At the ML-DFT-r2SCAN level, hexagonal CoSnZn$_{2}$Zr$_{2}$ in P-6m2, #187 shows a ν of 0.255.

According to ML-DFT-r2SCAN, monoclinic ZnRu$_{47}$Co$_{16}$ in Cm, #8 has a ν of 0.271.

According to ML-r2SCAN+U, trigonal TaMnLaO$_{6}$ in P312, #149 has a ν of 0.323.

According to ML-r2SCAN+rVV10, orthorhombic Sr$_{2}$Sb$_{3}$Bi$_{3}$ in Pmmm, #47 has a ν of 0.357.

At the ML-DFT-r2SCAN level, tetragonal AuFe$_{2}$AcN in P4/mmm, #123 shows a ν of 0.315.

According to ML-DFT-r2SCAN, rhombohedral In$_{4}$MgCuS$_{8}$ in R3m, #160 has a ν of 0.358.

At the ML-DFT-r2SCAN level, Mg2Co4AlIn3 in P-4m2 shows a ν of 0.318.

According to ML-DFT-r2SCAN, monoclinic Re$_{7}$Ho$_{4}$Ge$_{6}$ in C2/m, #12 has a ν of 0.258.

At the ML-DFT-r2SCAN level, Gd3Ba2Ni4 in C2/m shows a ν of 0.314.

At the ML-r2SCAN+rVV10 level, triclinic C$_{14}$H$_{12}$BrN$_{5}$O$_{2}$ in P-1, #2 shows a ν of 0.326.

According to ML-DFT-r2SCAN, cubic AgCoTaMg in F-43m, #216 has a ν of 0.293.

According to ML-r2SCAN+rVV10, LaMgAuAl3 in P2_1/m has a ν of 0.261.

According to ML-r2SCAN+U, SeV4O12 in P-1 has a ν of 0.216.

At the ML-DFT-r2SCAN level, orthorhombic Ga$_{3}$Ir$_{5}$Y in Pnma, #62 shows a ν of 0.337.

According to ML-DFT-r2SCAN, hexagonal Au$_{2}$Mg$_{3}$PtY$_{3}$ in P-62m, #189 has a ν of 0.374.

According to ML-DFT-r2SCAN, tetragonal In$_{5}$AuRu$_{4}$ in P4/mmm, #123 has a ν of 0.325.